Surrogate-model predictions

formula  space group  system  method  result
4H-CSi  No. 186  Ni–vacancy defect pair (Ni(i)–V(Si))  ML-DFT-HSE06  binding energy of the complex (energy cost of separating the pair) for V(Si)⁰ + Ni(i)⁺ -> (V(Si)-Ni(i))⁺ 2.53 eV
β-Ga2O3  C2/m  Mo on Ga's site next to interstitial O  ML-predicted DFT-HSE06  binding energy of the complex (energy cost of separating the pair) for Mo(Ga)⁺ + O(i)²⁻ -> (Mo(Ga)-O(i))⁻ 1.85 eV
wurtzite GaN  -  K–In defect pair (K(i)–In(Ga))  ML-predicted DFT-HSE06  binding energy of the complex (energy cost of separating the pair) for EF at the VBM 0.08 eV
HfO4Zr  No. 7  Cd–Al defect pair (Cd(Hf)–Al(Hf)), an ordered alloy  ML-predicted DFT-HSE06  binding energy of the complex (energy cost of separating the pair) for EF at the CBM 0.01 eV
baddeleyite-type HfO2  -  Cr–Ti defect pair (Cr(i)–Ti(Hf))  ML-predicted DFT-HSE06  binding energy of the complex (energy cost of separating the pair) for Fermi level at the host's own trapped hole's level 0.44 eV
α-quartz O2Si  -  O–F defect pair (O(i)–F(i))  estimated DFT-HSE06  binding energy of the complex (energy cost of separating the pair) for F(i)⁰ + O(i)⁰ -> (F(i)-O(i))⁰ 1.91 eV
CuAu-I ordered As2GaIn  -  Sr–Si defect pair (Sr(In)–Si(In)), an ordered alloy  ML-predicted DFT-HSE06  binding energy of the complex (energy cost of separating the pair) for Si(In)⁺ + Sr(In)⁻ -> (Si(In)-Sr(In))⁰ 0.42 eV
Si-I  -  Mn–Cr defect pair (Mn(i)–Cr(i))  ML-DFT-HSE06  binding energy of the complex (energy cost of separating the pair) for neutral defects 0.93 eV
monoclinic O2Zr  No. 14  Na–In defect pair (Na(Zr)–In(Zr))  ML-estimated DFT-HSE06  binding energy of the complex (energy cost of separating the pair) for Fermi level at the host's own trapped hole's level 0.02 eV
zinc-blende AsGa  No. 216  Fe–In defect pair (Fe(i)–In(Ga))  ML-estimated DFT-HSE06  binding energy of the complex (energy cost of separating the pair) for In(Ga)⁰ + Fe(i)⁰ -> (In(Ga)-Fe(i))⁰ 0.03 eV
wurtzite BeO  -  Nb–B defect pair (Nb(Be)–B(Be))  estimated DFT-HSE06  binding energy of the complex (energy cost of separating the pair) for EF at the CBM -0.45 eV
β-N4Si3  -  Na–P defect pair (Na(i)–P(N))  ML-estimated DFT-HSE06  binding energy of the complex (energy cost of separating the pair) for EF at midgap 0.22 eV
α-Al2O3  -  Cu–F defect pair (Cu(i)–F(O))  surrogate DFT-HSE06  binding energy of the complex (energy cost of separating the pair) for F(O)⁺ + Cu(i)⁺ -> (F(O)-Cu(i))²⁺ -0.23 eV
GaInO4Zn  No. 10  Hf–Ca defect pair (Hf(Ga)–Ca(Zn)), an ordered alloy  ML-estimated DFT-HSE06  binding energy of the complex (energy cost of separating the pair) for Ca(Zn)⁰ + Hf(Ga)⁺ -> (Ca(Zn)-Hf(Ga))⁺ 0.13 eV
h-BN  No. 194  Cl–La defect pair (Cl(i)–La(B))  estimated DFT-HSE06  binding energy of the complex (energy cost of separating the pair) for La(B)²⁺ + Cl(i)⁺ -> (La(B)-Cl(i))³⁺ 0.05 eV
cubic Y2O3  Ia-3  Ag on Y's site next to F on O's site  ML-estimated DFT-HSE06  binding energy of the complex (energy cost of separating the pair) for Ag(Y)²⁻ + F(O)⁺ -> (Ag(Y)-F(O))⁻ 1.11 eV